- Na₀.₅K₀.₅SbO₃/LaScO₃, coherently strained to (001)-oriented GdScO₃: an ML model of a dielectric-dependent hybrid+SOC (remark: this method failed a lab check) barrier height for electrons going from K₀.₅Na₀.₅SbO₃ to LaScO₃ 3.95 eV
- Ca₀.₅Ba₀.₅SnO₃/BiSc₀.₅Al₀.₅O₃, coherently strained to (001)-oriented KTaO₃: an ML model of a dielectric-dependent hybrid+SOC (remark: this method failed a lab check) barrier height for electrons going from Ba₀.₅Ca₀.₅SnO₃ to BiAl₀.₅Sc₀.₅O₃ 0.54 eV
- BaTi₀.₇₅Hf₀.₂₅O₃/Sr₀.₅Ba₀.₅ZrO₃, coherently strained to (001)-oriented BaSnO₃: an ML model of a dielectric-dependent hybrid+SOC (remark: this method failed a lab check) barrier height for electrons going from BaHf₀.₂₅Ti₀.₇₅O₃ to Ba₀.₅Sr₀.₅ZrO₃ 1.71 eV
- KTaO₃/YLuO₃, coherently strained to (001)-oriented KTaO₃: an ML model of a dielectric-dependent hybrid+SOC (remark: this method failed a lab check) barrier height for electrons going from KTaO₃ to YLuO₃ 3.06 eV